Estimated by a model fitted to DFT

Compound & Method & Remark & Work of separation [J/m²] \\
\hline
film of tetragonal CoSn2(110) on orthorhombic BaCO3(100) & ML-r²SCAN+rVV10 & this method failed a lab check: work of separation & 0.53 \\
Pmmn RuB2(100) on Pm-3m TbMg(111) & ML-r²SCAN+rVV10 & - & 3.29 \\
Fm-3m TiN(100) on P4/mmm NbRu(101) & ML-r²SCAN+rVV10 & - & 3.31 \\
film of hexagonal Hf5Al3N(10-10) on cubic Ir(110) & ML-r²SCAN+rVV10 & - & 5.45 \\
film of cubic Rb2PtCl6(100) on monoclinic BiVO4(010) & ML-r²SCAN+rVV10 & - & 0.24 \\
film of hexagonal NdGa2(0001) on trigonal SrMg2N2(10-11) & ML-r²SCAN+rVV10 & this method failed a lab check: work of separation & 1.37 \\
Fm-3m Au(111) on I41/a BaWO4(101) & ML-r²SCAN+rVV10 & this method failed a lab check: work of separation & 0.42 \\
P63mc Ru7B3(10-10) on Pm-3m YZn(100) & ML-r²SCAN+rVV10 & - & 4.57 \\